Properties predicted by machine learning (not calculations).

We ran ML-r2SCAN+D4 on the (11-1) surface of UO2(SO3) (P21/m) and found that its ionization energy is 6.86 eV. We ran ML-r2SCAN+U+rVV10 on Cs2CrGa4 (I4/mmm) and found that its shear elastic modulus is 13.1 GPa. We ran ML-r2SCAN meta-GGA on an ErGa3/c-BN(001) Schottky contact and found that its energy per unit interface area is 3.19 J/m2. When Ga3AuRh2Sc3 (P-62m) is calculated with ML-r2SCAN meta-GGA, the plasma frequency is 3.85 eV. We ran ML-r2SCAN+D3 on amorphous As0.36S0.35Ge0.18Ga0.11 (remark: a learned potential made the glass) and found that its E_form is -0.19 eV atom⁻¹. We ran ML-r2SCAN meta-GGA on TiGePd2 (I4/mmm) and found that its plasma frequency is 3.32 eV. When C16H14Br2Hf2O2 (P21/c) is calculated with ML-HSE06 hybrid DFT, the estimated band gap is 3.78 eV. When MgSe (magnesium selenide) (P63/mmc) is calculated with ML-r2SCAN+rVV10, the bulk elastic modulus is 66 GPa. When CuMg2B3 (R-3m) is calculated with ML-r2SCAN meta-GGA, the electron-phonon resistivity at 300 K is 8.9 μΩ-cm. We ran ML-r2SCAN meta-GGA on BiCaO2Br (Cmcm) and found that its static dielectric constant is 14.6. We ran ML-r2SCAN meta-GGA on the (21-31) surface of Sc6Te2Se (P-62m) and found that its surface energy γ is 0.98 J/m2. We ran ML-r2SCAN meta-GGA on Nb2Ga3Si2C6 (Cmce) and found that its shear elastic modulus is 136 GPa.